Machine-learning estimates, not calculations

ML-predicted HSE06 predicts that a nearest-neighbor pair of a Sn_In substitution and a sulfur atom occupying an oxygen site in bixbyite In2O3 (remark: shallow levels aren't counted) has a transition level above valence band (+7/+5) of 0.49 eV.
ML-predicted HSE06 predicts that the nearest-neighbour configuration of Ti occupying one W site and a single Co interstitial in tungstenite (WS2) [P63/mmc] has a binding energy (positive if they attract) (Ti_W(-1) + Co_i(+1) → Ti_W–Co_i(0)) of 0.79 eV.
estimated HSE06 gives a complex of substitutional W on the Ge site and Br occupying one O site at nearest-neighbour separation in rutile GeO2 [P42/mnm] (remark: shallow levels aren't counted) a location of ε(+2/+1) above the valence band edge of 2.62 eV.
ML-HSE06 predicts that a nearest-neighbor pair of an extra, interstitial N atom and a Be atom occupying a Si site in alpha-quartz SiO2 [P3221] has a fixed-charge binding energy (q = +1) of 3.91 eV.
ML-predicted HSE06 gives Si on C's site next to Sn on C's site in C [Fd-3m] a binding energy of the complex formed via Si_C(0) + Sn_C(0) + 2 h⁺ → Si_C–Sn_C(+2) of -1.79 eV.
estimated HSE06 predicts that the first-neighbour pair formed by the Sn-on-Hf substitution and an extra H atom between lattice sites in monoclinic HfO2 has a pair binding energy (Sn_Hf(0) + H_i(-1) → Sn_Hf–H_i(-1)) of 0.41 eV.
estimated HSE06 gives a nearest-neighbor pair of a Ti_Ga substitution and As on the Ga site in zinc-blende GaAs a fixed-charge binding energy (q = +3) of -0.54 eV.
ML-estimated HSE06 gives aluminum substituting for magnesium next to a lithium interstitial in rock-salt MgO a complex binding energy with E_F at mid-gap of -0.37 eV.
ML-HSE06 gives C at a site normally held by O in the first coordination shell of As on the Sn sublattice in α-SnO [P4/nmm] (remark: shallow levels aren't counted) a transition level below conduction band (+4/+3) of 0.51 eV.
ML-predicted HSE06 gives interstitial Co next to interstitial O in silicon (remark: shallow levels aren't counted) a transition level for +1/0 relative to the VBM of 1.11 eV.
ML-HSE06 predicts that the interstitial La atom in the +3 charge state in AlAs [F-43m] (zinc-blende) has a migration barrier of 1.72 eV.
ML-r2SCAN gives the +1 state of N_int in α-Al2O3 a migration enthalpy of 2.71 eV.
surrogate HSE06 gives the Be_Zn-Si_In complex in crystalline InGaZnO4, with Ga and Zn ordered in rows (remark: shallow levels aren't counted) a distance of the +2/+1 level below the conduction band of 2.76 eV.
ML-predicted HSE06 predicts that a Na_i interstitial beside an extra, interstitial carbon atom in zinc-blende ZnS (remark: shallow levels aren't counted) has a 0/-1 thermodynamic level (from VBM) of 2.14 eV.
ML-estimated HSE06 gives an interstitial N atom paired with In substituting for Si at nearest-neighbour distance in 4H-SiC [P63mc] (remark: shallow levels aren't counted) a -1/-2 level relative to the VBM of 2.58 eV.
ML-HSE06 gives the nearest-neighbour configuration of Ta at a site normally held by La and Fe at a site normally held by La in rhombohedral LaAlO3 [R-3c] a binding energy in the neutral charge state of 2.42 eV.
estimated HSE06 gives K at an interstitial site directly beside Na at an interstitial site in beta-Si3N4 a binding energy in the neutral charge state of 2.51 eV.
ML-HSE06 gives a single Mg atom replacing Al paired with an extra N atom between lattice sites at nearest-neighbour distance in wurtzite AlN [P63mc] (remark: shallow levels aren't counted) a ε(+1/0) referenced to the valence band edge of 1.11 eV.
estimated HSE06 gives the Be_i-H_i pair in β-Ga2O3 [C2/m] a fixed-charge binding energy for Be_i(+2) + H_i(+1) → Be_i–H_i(+3) of -0.6 eV.
estimated HSE06 gives Ag substituting for Hf paired with P in place of one Hf atom in Hf0.5Zr0.5O2 in hafnia's polar orthorhombic form, with Hf and Zr in alternate (001) planes (remark: shallow levels aren't counted) a ε(0/-1) above the valence band maximum of 1.49 eV.
ML-predicted HSE06 gives Lu on the Si sublattice immediately neighbouring Al occupying one Si site in HfSiO4 [I41/amd] (remark: shallow levels aren't counted) a E(+1/0) − E_VBM of 0.56 eV.
ML-predicted HSE06 predicts that a complex of a N_O substitution and Sr in place of one Zr atom in zircon, ZrSiO4 has a binding energy (positive if they attract) (between neutral defects) of 2.55 eV.
ML-predicted HSE06 predicts that O on Si's site next to P on Si's site in zinc-blende SiGe [F-43m] (an ordered alloy) has a binding energy of the complex formed via O_Si(0) + P_Si(+1) → O_Si–P_Si(+1) of 0.45 eV.
estimated HSE06 gives Ca occupying one Sr site and one Zn atom in place of a host Sr atom on neighbouring sites in tetragonal SrTiO3 [I4/mcm] a binding energy (positive if they attract) (Ca_Sr(0) + Zn_Sr(+1) → Ca_Sr–Zn_Sr(+1)) of -0.04 eV.